Every entry in this file is a machine-learned estimate of what the listed functional would return, not a calculated or measured result. Some random noise has been added.

Within the ML-predicted hybrid DFT (HSE06) approximation, the binding energy for neutral defects (positive means attraction) for the zirconium-tantalum pair (Zr_i–Ta_i) in diamond-cubic germanium (Fd-3m) takes the value about 1.3 eV.
The entry for an interstitial C atom at the buried interface of Mo3Si-covered Si (111) (remark: an idealized interface) records the ML-predicted DFT (r2SCAN) interface segregation energy (referenced to the dopant inside the semiconductor, negative if the best interface site attracts it) as about -1.4 eV.
Method: ML-predicted hybrid DFT (HSE06); property: association energy (energy released on pairing) for neutral pair from neutral constituents; structure: Ag substituting for Zn next to Te substituting for O in ZnO; value: 1.2 eV.
The ML-predicted hybrid DFT (HSE06) value of the association energy (neutral defects, positive means attraction) for H on O's site next to Na on Ge's site in rutile GeO2 (P42/mnm) is about 2.1 eV.
The ML-predicted hybrid DFT (HSE06) result for the total binding energy (fully separated minus clustered, neutral charge states throughout) of a vacancy with three B and one Ge on neighbouring lattice sites in Si is 2.4 eV.
Density functional theory with ML-predicted DFT (r2SCAN) puts the segregation energy (negative when the best interface site is more stable than a site inside the semiconductor) for Fe at an interstitial site at the Ge (001) face beneath a layer of PdIn (CsCl type) (remark: an idealized interface) at about -1.87 eV.
For a system consisting of a pair of adjacent defects in WSe2 monolayer comprising the W vacancy and a single Li atom replacing W, the ML-predicted hybrid DFT (HSE06) defect-pair binding energy (all species neutral, positive for attraction) is 0.7 eV.
What does ML-predicted hybrid DFT (HSE06) give for the interstitial detachment energy (cost of moving the added interstitial far from the cluster, all species neutral) of one Zn atom in an interstitial position added to the vacancy-dopant cluster Mg4V in Ge? about 3.2 eV.
As for TiAl (101)/Hf-terminated orthorhombic perovskite-type SrHfO3 (101) with 12.8 H atoms per square nanometre between film and substrate (remark: this method failed a lab check: a work of adhesion's change between two substrates), the relaxed work of adhesion with ML-predicted r2SCAN+rVV10 comes out at 0.6 J m⁻².
Based on ML-predicted hybrid DFT (HSE06), the binding energy of the complex for neutral defects (positive if bound) for N on O's site next to Zn on Al's site in rhombohedral LaAlO3 (R-3c) is estimated at 0.7 eV.
For the association energy (positive = bound) for neutral defects of the W–Y complex (W_Si–Y_Si) in zincblende SiGe (F-43m, alloy in an ordered configuration), ML-predicted hybrid DFT (HSE06) yields 0.9 eV.
This section concerns one As atom in place of a host Si atom at the interface between a-Mg0.8Al0.2O1.1 and Si (001) (remark: an idealized interface; a learned potential made the glass), whose segregation energy (best interface site versus semiconductor bulk, negative values favour pile-up) in ML-predicted DFT (r2SCAN) is -0.4 eV.
